Machine-learning estimates, not calculations

R-3m PdCoO2 (0001) on Pm-3n Mo3Si (100) by ML-r²SCAN+rVV10 -> ideal work of separation 5.36 J/m²
Ama2 Sr2SnS4 (010) on I-42d CuGaTe2 (110) by ML-r²SCAN+rVV10 -> ideal work of separation 0.64 J/m²
P63/mmc Ru (10-11) on P4/nmm InBi (001) by ML-r²SCAN+rVV10 -> ideal work of separation 2.51 J/m²
Pm-3m AuZn(100) on P63/mmc Be(10-10) by ML-r²SCAN+rVV10 -> ideal work of separation 2.6 J/m²
Pbcn Mo2C (101) on Fm-3m Fe3Al (111) by ML-r²SCAN+rVV10 -> ideal work of separation 4.76 J/m²
P-4m2 CdZnTe2 (112) [zincblende (110)] on Pmmm KAuO2 (010) by ML-r²SCAN+rVV10 -> ideal work of separation 0.26 J/m²
Pm-3m ScAl3 (111) on Pnma LaBO3 (011) by ML-r²SCAN+rVV10 (remark: this method failed a lab check: work of separation) -> ideal work of separation 1.25 J/m²
P63/mmc Tm (10-11) on Fm-3m CaF2 (111) by ML-r²SCAN+rVV10 (remark: this method failed a lab check: work of separation) -> ideal work of separation 1.06 J/m²
P6/mmm LaGa2 (10-12) on I4/mmm SrGa4 (112) by ML-r²SCAN+rVV10 -> ideal work of separation 1.7 J/m²
P63/m Nb3S4 (10-10) on Pm-3n Mo3Si (110) by ML-r²SCAN+rVV10 -> ideal work of separation 2.62 J/m²
I4/mcm Nb5Ge3 (101) on Pna21 ZnGeN2 (010) by ML-r²SCAN+rVV10 (remark: this method failed a lab check: work of separation) -> ideal work of separation 2.95 J/m²
I4/mmm CaO2 (001) on Pm-3m TlCl (100) by ML-r²SCAN+rVV10 -> ideal work of separation 0.23 J/m²
RuAl(110) on WSi2(101) (molybdenum disilicide structure) by ML-r²SCAN+rVV10 (remark: this method has passed no lab check, and failed one on pairs that react) -> ideal work of separation 4.03 J/m²
Cmcm ScGe (010) on R-3m Ba3As2O8 (01-12) by ML-r²SCAN+rVV10 (remark: this method failed a lab check: work of separation) -> ideal work of separation 1.03 J/m²
Pm-3m HfRu (100) on Im-3m Mo (100) by ML-r²SCAN+rVV10 -> ideal work of separation 6.84 J/m²
P213 PtAl(110) on I4/mcm Mo5Si3(110) by ML-r²SCAN+rVV10 -> ideal work of separation 4.03 J/m²
Fd-3m LiGa (111) on Fm-3m Co (110) by ML-r²SCAN+rVV10 -> ideal work of separation 2.47 J/m²
BaO-terminated BaSnO3 (001)–Ce (111) interface by ML-r²SCAN+rVV10 (remark: this method failed a lab check: a work of adhesion's change between two substrates) -> ideal work of separation 1.48 J/m²
Zn(0001) on PdSi(111) (MnP structure) by ML-r²SCAN+rVV10 (remark: this method has passed no lab check, and failed one on pairs that react) -> ideal work of separation 1.64 J/m²
Pnnm CrB4 (100) on Fm-3m Rh (111) by ML-r²SCAN+rVV10 -> ideal work of separation 5.1 J/m²
P21/c Co2Al9 (001) on P63/mmc GaS (0001) by ML-r²SCAN+rVV10 (remark: this method failed a lab check: work of separation) -> ideal work of separation 0.61 J/m²
Pnma Pt3Ge2(001) on P2/c YTaO4(11-1) by ML-r²SCAN+rVV10 (remark: this method failed a lab check: work of separation) -> ideal work of separation 0.5 J/m²
4H SiC (10-10) on P-3m1 Sm2O2Se (01-11) by ML-r²SCAN+rVV10 -> ideal work of separation 1.71 J/m²
LiF (001)–Re (0001) interface by ML-r²SCAN+rVV10 (remark: this method failed a lab check: a work of adhesion's change between two substrates) -> ideal work of separation 0.37 J/m²
I41/a SrMoO4(101) on I41/a SrWO4(112) by ML-r²SCAN+rVV10 -> ideal work of separation 0.67 J/m²
Fm-3m InTe (100) on F-43m GaAs (100) by ML-r²SCAN+rVV10 (remark: this method failed a lab check: work of separation) -> ideal work of separation 0.83 J/m²
Pm-3n Mo3Ga (100) on I4/mmm HfH2 (112) by ML-r²SCAN+rVV10 -> ideal work of separation 4.22 J/m²
CuZn(110) on LaScO3(001) (orthorhombic perovskite structure) by ML-r²SCAN+rVV10 (remark: this method failed a lab check: a work of adhesion's change between two substrates) -> ideal work of separation 1.05 J/m²
P6/mmm NbB2 (11-20) on P63/mmc V2GaC (0001) by ML-r²SCAN+rVV10 -> ideal work of separation 4.91 J/m²
Y2SiO5 (001)–K (110) interface by ML-r²SCAN+rVV10 (remark: this method failed a lab check: a work of adhesion's change between two substrates) -> ideal work of separation 0.65 J/m²
I41/amd Mg2NF (101) on F-43m BeS (110) by ML-r²SCAN+rVV10 -> ideal work of separation 0.67 J/m²
I-42d CuInSe2 (110) on P21/c As2S3 (010) by ML-r²SCAN+rVV10 -> ideal work of separation 0.32 J/m²